Machine-learning estimates, not calculations

{"compound": "bcc V (110) on monoclinic Bi₂O₃ (010)", "method": "ML-r2SCAN+rVV10", "remark": "this method failed a lab check: work of separation", "work of separation [J/m²]": 2}
{"compound": "MoSi2-type TaNi₂ (110) on cubic GaSb (110)", "method": "ML-r2SCAN+rVV10", "remark": "this method failed a lab check: work of separation", "work of separation [J/m²]": 2.2}
{"compound": "I-42m Cu2ZnGeSe4(001) on Fm-3m NaH(100)", "method": "ML-r2SCAN+rVV10", "work of separation [J/m²]": 0.8}
{"compound": "cubic AlAs (110) on orthorhombic LaFeO₃ (110)", "method": "ML-r2SCAN+rVV10", "work of separation [J/m²]": 1.6}
{"compound": "Pm-3m NdB6(111) on Pm-3n Nb3Au(110)", "method": "ML-r2SCAN+rVV10", "work of separation [J/m²]": 3.3}
{"compound": "hexagonal Zn (0001) on tetragonal Sn (110)", "method": "ML-r2SCAN+rVV10", "work of separation [J/m²]": 1}
{"compound": "cubic LuS (100) on γ′-Cu₃Al (021)", "method": "ML-r2SCAN+rVV10", "work of separation [J/m²]": 1.9}
{"compound": "hexagonal Sr (101̄0) on fcc Pd (100)", "method": "ML-r2SCAN+rVV10", "work of separation [J/m²]": 3}
{"compound": "Ca(001) on VN(001) (rock salt structure)", "method": "ML-r2SCAN+rVV10", "remark": "this method has passed no lab check, and failed one on pairs that react", "work of separation [J/m²]": 1.5}
{"compound": "Ir (001) bonded to Ti₅Si₃ (101̄0)", "method": "ML-r2SCAN+rVV10", "remark": "this method has passed no lab check, and failed one on pairs that react", "work of separation [J/m²]": 5.7}
{"compound": "P63/mmc Ti2AlC(0001) on Cmcm ZrTe5(010)", "method": "ML-r2SCAN+rVV10", "work of separation [J/m²]": 2.3}
{"compound": "cubic VN (100) on cubic RuAl (100)", "method": "ML-r2SCAN+rVV10", "work of separation [J/m²]": 5.4}
{"compound": "cubic YH₂ (111) on cubic CsH (100)", "method": "ML-r2SCAN+rVV10", "remark": "this method failed a lab check: work of separation", "work of separation [J/m²]": 0.5}
{"compound": "tetragonal Ti₅Si₄ (001) on monoclinic LuNbO₄ (110)", "method": "ML-r2SCAN+rVV10", "remark": "this method failed a lab check: work of separation", "work of separation [J/m²]": 1.8}
{"compound": "tetragonal Hf₃Ge₂ (100) on cubic PbSe (110)", "method": "ML-r2SCAN+rVV10", "remark": "this method failed a lab check: work of separation", "work of separation [J/m²]": 2}
{"compound": "P63/mmc Ru(10-10) on R-3m RbSmSe2(10-14)", "method": "ML-r2SCAN+rVV10", "remark": "this method failed a lab check: work of separation", "work of separation [J/m²]": 1.8}
{"compound": "orthorhombic Pt₂Ge₃ (100) on hexagonal PtSn (101̄1)", "method": "ML-r2SCAN+rVV10", "work of separation [J/m²]": 2.7}
{"compound": "P-421c Pd4S(001) on Fm-3m TbAs(100)", "method": "ML-r2SCAN+rVV10", "work of separation [J/m²]": 2.4}
{"compound": "cubic Ni₃Ge (100) on tetragonal InGaSb₂ (100) [zincblende (110)]", "method": "ML-r2SCAN+rVV10", "remark": "this method failed a lab check: work of separation", "work of separation [J/m²]": 2.9}
{"compound": "Fm-3m Ir(110) on Pm-3m Sr3BiN(110)", "method": "ML-r2SCAN+rVV10", "remark": "this method failed a lab check: work of separation", "work of separation [J/m²]": 2}
{"compound": "tetragonal NbP (101) on trigonal BiPO₄ (0001)", "method": "ML-r2SCAN+rVV10", "remark": "this method failed a lab check: work of separation", "work of separation [J/m²]": 1.2}
{"compound": "Pna21 MgGeN2(010) on I41/a CaWO4(001)", "method": "ML-r2SCAN+rVV10", "work of separation [J/m²]": 1.9}
{"compound": "Pmmn Cu3Al(100) on Fm-3m ThO2(111)", "method": "ML-r2SCAN+rVV10", "remark": "this method failed a lab check: work of separation", "work of separation [J/m²]": 1}
{"compound": "Tl (0001) bonded to TiO2-terminated BaTiO₃ (001)", "method": "ML-r2SCAN+rVV10", "remark": "this method failed a lab check: a work of adhesion's change between two substrates", "work of separation [J/m²]": 0.7}